tetragonal Mn2AlCoSi8 [P4/mmm]; ML-DFT-r2SCAN; resistivity ρ at 300 K: 37.1 uOhm cm
a-Al2O3 with a crystalline Al3W metal gate; ML-DFT-r2SCAN (remark: a learned potential made the glass); work per unit area to separate the interface without relaxation: 1.75 J m-2
C6H8ClN3O5 [P-1]; ML-DFT-r2SCAN; ε_∞: 2.80
AuSb2 in contact with c-BN(001); ML-DFT-r2SCAN; interfacial energy per unit area (γ_int): 4.92 J m-2
Y3Ho5O12 [Ia-3d]; ML-HSE06+D3; static ε_r: 16.8
non-crystalline 37Nb2O5·49.3SiO2·13.7HfO2; ML-r2SCAN with HSE06's shift (remark: a learned potential made the glass; this method failed a lab check); predicted Tauc bandgap E_g: 4.45 eV
cubic Ir8ZnGa7 [Pm-3m]; ML-DFT-r2SCAN; elastic shear modulus: 85 GPa
triclinic Cs2CdTiS4 [P1]; ML-DFT-r2SCAN; high-frequency dielectric constant ε_∞ (r2SCAN): 3.99
1L BiOCl on a CoSi2(111) electrode; ML-r2SCAN+rVV10 with HSE06 band edges (remark: this method failed a lab check); φ_Bn: 0.24 eV
K3Ni2F7 [I4/mmm]; ML-r2SCAN+U and HSE06; static ε_r: 5.75
non-crystalline 39.3La2O3·48.6TiO2·8.6HfO2·3.6Y2O3; ML-r2SCAN with HSE06's shift (remark: a learned potential made the glass; this method failed a lab check); predicted Tauc bandgap E_g: 4.66 eV
V2O5 [I-42d]; ML-r2SCAN, with HSE06's ε∞; static ε_r: 21.6
La2TiO5(001) deposited on hexagonal GaN(10-10); ML-r2SCAN+rVV10 (remark: this method failed a lab check); work of separation: 1.71 J m-2
non-crystalline 72HfO2·20.4MgO·7.5Al2O3; ML-r2SCAN+rVV10 (remark: a learned potential made the glass); mass density: 7.94 g/cm^3
trigonal GaGeSe [P3m1], (11-20) surface, from the bulk band edges; ML-r2SCAN+rVV10; ionization energy: 4.88 eV
non-crystalline Ge19Si48B24C9; ML-DFT-r2SCAN (remark: a learned potential made the glass); mass density: 4.29 g/cm^3
cubic La3CSb [Pm-3m]; ML-r2SCAN+rVV10; bulk modulus B_0: 70 GPa
monoclinic Y3NiSc3 [C2/m]; ML-DFT-r2SCAN; predicted energy band gap: 0.00 eV
tetragonal Zn4Ru3 [I4/mmm]; ML-DFT-r2SCAN; heat of formation: 0.00 eV per atom
TaRu in contact with GaAs(110); ML-r2SCAN with HSE06 band edges (remark: this method failed a lab check); φ_Bn: 0.59 eV
amorphous P35Al29Si19B17 oxide; ML-r2SCAN+rVV10 (remark: a learned potential made the glass); modulus of elasticity: 58 GPa
hexagonal Ca2Pd6P3 [P-62m]; ML-DFT-r2SCAN; elastic shear modulus: 44.7 GPa
amorphous Ti37Hf26Al23Mg14 oxide; ML-r2SCAN with HSE06's shift (remark: a learned potential made the glass; this method failed a lab check); predicted Tauc bandgap E_g: 4.33 eV
orthorhombic HfFeCu2 [Pmmn], (100) surface; ML-DFT-r2SCAN; work function φ: 4.38 eV